Values estimated by a neural network for real and hypothetical materials (not first-principles results).

[ML-r²SCAN with HSE06 band edges] boron phosphide (space group P6₃mc), B_P, in the growth regime where the defect forms most readily (remark: further charges may be stable): formation energy for EF in the middle of the band gap = 2.23 eV
[ML-r²SCAN with HSE06 band edges] CaPb2TeO6 (space group P21/c), Pb vacancy, in the growth that favours it most (remark: further charges may be stable): formation energy for EF in the middle of the band gap = 0.25 eV
[ML-r²SCAN with HSE06 band edges] Zn7P10 (space group Fdd2), As on P's site, in the growth that favours it most (remark: further charges may be stable): formation energy for EF in the middle of the band gap = -0.01 eV
[ML-r²SCAN with HSE06 band edges] V₃LaO₉ (space group P2₁/m), Zr_La, in the growth regime where the defect forms most readily (remark: further charges may be stable): formation energy for EF in the middle of the band gap = 1.27 eV
[ML-r²SCAN+rVV10 with HSE06 band edges] As₈O₃S₉ (space group P-1), S_As, in the growth regime where the defect forms most readily (remark: further charges may be stable): formation energy for EF in the middle of the band gap = 1.11 eV
[ML-r²SCAN with HSE06 band edges] Ta₃LaO₉ (space group Pnma), N_O, in the growth regime where the defect forms most readily (remark: further charges may be stable): formation energy for EF in the middle of the band gap = 1.84 eV
[ML-r²SCAN+rVV10 with HSE06 band edges] PdRb₂Se₁₆ (space group P-4b2), V_Pd, in the growth regime where the defect forms most readily (remark: further charges may be stable): formation energy for EF in the middle of the band gap = 0.92 eV
[ML-r²SCAN with HSE06 band edges] calcium silicon nitride (space group P2₁/c), Te_Si, in the growth regime where the defect forms most readily (remark: further charges may be stable): formation energy for EF in the middle of the band gap = 5.26 eV